- a-Al0.6La0.4O1.5 on top of GaN: ML-r2SCAN with hybrid band edges (remark: a learned potential made the glass; this method failed a lab check) electron injection barrier 2.17 eV
- RbCdSn2O4F3 (C2/c, #15): ML-HSE06 electronic dielectric constant 2.82
- BaHfSb2 (P4/nmm): ML-r2SCAN enthalpy of formation -0.89 eV per atom
- Nb2V2N3 (C2/m, #12): ML-r2SCAN G 145 GPa
- Ba2Mg3F10 (C2/m): ML-r2SCAN hole effective mass 13.4 m_e
- MgSb2Se4 (R-3m, #166), neutral Se vacancy, Se-rich: ML-r2SCAN+rVV10 defect formation enthalpy ΔH_f 1.95 eV
- TiZrC2 (I41/amd, #141): ML-r2SCAN, from the Fermi surface mean plasma frequency 3.28 eV
- NiF2(110) on a BaTe(100) substrate: ML-r2SCAN+rVV10 (remark: this method failed a lab check) work of separation per unit area 0.82 J/m²
- HgInPSe (R3m, #160): ML-r2SCAN clamped-ion permittivity ε_∞ computed with the r2SCAN functional 11.4
- melt-quenched amorphous Al26.4Y10.3Si2.8O60.6: ML-r2SCAN (remark: a learned potential made the glass) estimated bandgap with tail states 4.30 eV
- Co(0001) on scheelite-type PbWO4(001): ML-r2SCAN+rVV10 with HSE06 band edges Schottky barrier to the conduction band 1.53 eV
- Ru(0001) on TiO2(101) (rutile structure): ML-r2SCAN+rVV10 with HSE06 band edges Schottky barrier to the conduction band 0.75 eV